Estimates for ideal, clean interfaces

We ran ML-predicted r2SCAN+rVV10 on a monoclinic Pd₅B₂(201)/cubic Nb(100) junction and found that its work of separation (WoS) is 4.09 J/m^2.
We ran ML-predicted r2SCAN+rVV10 on a tetragonal TeO₂(110)/hexagonal PrBr₃(101̄0) junction and found that its work of separation (WoS) is 0.23 J/m^2.